Surrogate-model predictions

| formula | theory | remark | work of separation [J m-2] |
|---|---|---|---|
| film of Ni (001) on PbO (001) | surrogate r2SCAN+rVV10 | this method failed a lab check: a work of adhesion's change between two substrates | 1.21 |